Neural-network predictions for real and hypothetical materials:

compound; space group; functional; result
TiPd₂CuO₆; P6₃/mcm; ML-r2SCAN+U; magnetization 0.05 T
Fe₄MgHfP₂O₁₄; C2/m; ML-r2SCAN+U shifted to the HSE06 gap; predicted absorption onset relative to the band gap 0.11 eV